These calculated values have been blurred a little, so none is exact

We ran approximate hybrid DFT (HSE06) on Mg on Si's site next to Mg on Si's site in 4H-SiC (P63mc) (remark: Mg_Si–Mg_Si can rearrange into a lower defect) and found that its binding energy (positive if they attract) (Mg_Si(-1) + Mg_Si(0) → Mg_Si–Mg_Si(-1)) is 0.25 eV. When V(As)-mediated Te(As) diffusion in gallium arsenide (GaAs) (F-43m, No. 216) (zinc-blende, q = +2) is calculated with approximate hybrid DFT (HSE06) (remark: The guest and the vacancy have formal charges of one sign, so they may repel, and be kept together only by the definition; The lowest form's or the saddle's largest moves, in the smaller cell and then in HSE06, add up to over 0.8 Å, so HSE06's value is less sure), the migration barrier (in all three dimensions) is 2.49 eV. We ran approximate hybrid DFT (HSE06) on the F(O)–N(O) center in rhombohedral lanthanum aluminate (remark: the host may rearrange around F_O–N_O(+3); the host may rearrange around F_O–N_O(+2)) and found that its transition level above valence band (+3/+2) is 0.89 eV. When the Cd(In)–Sn(In) center in zinc-blende indium phosphide (F-43m, No. 216) is calculated with approximate hybrid DFT (HSE06), the binding energy (positive if they attract) (Cd_In(-1) + Sn_In(+1) → Cd_In–Sn_In(0)) is 0.37 eV. When the Mg(Al)–H(i) center in θ-alumina (C2/m, No. 12) is calculated with approximate hybrid DFT (HSE06), the binding energy (positive if they attract) (between neutral defects) is 5.11 eV. We ran approximate hybrid DFT (HSE06) on the Ge(In)–Zn(In) center in bixbyite indium oxide (Ia-3, No. 206) and found that its binding energy (positive if they attract) (between neutral defects) is 2.25 eV. When Be on Ga's site next to N on O's site in β-Ga2O3 (C2/m) is calculated with approximate hybrid DFT (HSE06) (remark: Be_Ga–N_O(+4) has rearranged away from the named sites; Be_Ga–N_O(+4) may not be converged; the host may rearrange around Be_Ga–N_O(+3); the host may rearrange around Be_Ga–N_O(+4)), the transition level above valence band (+4/+3) is 0.35 eV. When the Si(Y)–Si(Y) center in bixbyite yttrium oxide is calculated with approximate hybrid DFT (HSE06), the binding energy (positive if they attract) (Si_Y(+1) + Si_Y(+2) → Si_Y–Si_Y(+3)) is 0.46 eV. When the Bi(Ge)–Sn(Ge) center in diamond-cubic germanium is calculated with approximate hybrid DFT (HSE06), the binding energy (positive if they attract) (between neutral defects) is -0.58 eV. When P on Te's site next to P on Te's site in ZnTe (F-43m) is calculated with approximate hybrid DFT (HSE06), the binding energy (positive if they attract) (between neutral defects) is 0.43 eV. When the C(O)–Sn(Hf) center in monoclinic hafnium oxide (P2_1/c, No. 14) is calculated with approximate hybrid DFT (HSE06) (remark: the host may rearrange around C_O–Sn_Hf(+6); C_O–Sn_Hf(+6) may not be converged), the transition level above valence band (+6/+4) is 1.62 eV. We ran approximate hybrid DFT (HSE06) on the C(Ga)–Ge(Ga) center in wurtzite gallium nitride and found that its binding energy (positive if they attract) (Fermi level at mid-gap) is -0.3 eV. When the Cl(S)–N(S) center in 2H-tungsten disulfide is calculated with approximate hybrid DFT (HSE06), the binding energy (positive if they attract) (Cl_S(+1) + N_S(-1) → Cl_S–N_S(0)) is 1.11 eV. When interstitial Al (Al(i)) diffusion in germanium dioxide (GeO2) (P3_121, No. 152) (α-quartz, q = +1) is calculated with approximate DFT (r2SCAN), the migration barrier (in all three dimensions) is 2.72 eV. When the Li(Zn)–V(Ga) center in IGZO (InGaZnO4) (P2/m, No. 10) (ordered alloy structure) is calculated with approximate hybrid DFT (HSE06) (remark: Li_Zn–v_Ga(-3) can rearrange into a lower defect; Li_Zn–v_Ga(-4) can rearrange into a lower defect; Li_Zn–v_Ga(-4) may not be converged; Li_Zn–v_Ga can rearrange into a lower defect), the transition level above valence band (-3/-4) is 2.41 eV. We ran approximate hybrid DFT (HSE06) on the As(Si)–Cl(i) center in diamond cubic silicon (Fd-3m, No. 227) and found that its binding energy (positive if they attract) (between neutral defects) is 0.83 eV.